Estimated by a model fitted to DFT

bixbyite In2O3 in Ia-3, C at a site normally held by In as a nearest neighbour of substitutional Zn on the In site
functional: ML-HSE06
charge-conserving binding energy for C_In(+1) + Zn_In(-1) → C_In–Zn_In(0): 0.76 eV

h-BN, complex of arsenic substituting for boron and carbon at a boron site
functional: ML-estimated HSE06
remark: shallow levels aren't counted
position of the 0/-1 level above the VBM: 4.55 eV

CuAu-I ordered InGaAs2, Ga monovacancy and a single Hf atom replacing In on neighbouring sites, an ordered alloy
functional: estimated HSE06
binding energy in the neutral charge state: 1.04 eV

4H-SiC in P63mc, Ga_Si-N_i pair
functional: ML-estimated HSE06
reaction energy gain for Ga_Si(0) + N_i(+1) → Ga_Si–N_i(+1): 1.15 eV

beta-Si3N4, nearest-neighbour pair of a single Lu atom replacing Si and Na occupying one Si site
functional: ML-estimated HSE06
remark: shallow levels aren't counted
E(+1/0) − E_VBM: 0.46 eV

bulk 2H-WS2, Ga on S's site next to Zn on W's site
functional: ML-HSE06
binding energy (positive if they attract) (Ga_S(0) + Zn_W(0) → Ga_S–Zn_W(0)): 1.71 eV

HfO2 in Pca21, single Re atom replacing Hf paired with interstitial H at nearest-neighbour distance
functional: ML-HSE06
complex binding energy with E_F at the host's own trapped hole's level: -0.31 eV

zinc-blende ZnSe, Ru in interstitial configuration in charge state +1
functional: surrogate r2SCAN
migration barrier: 0.59 eV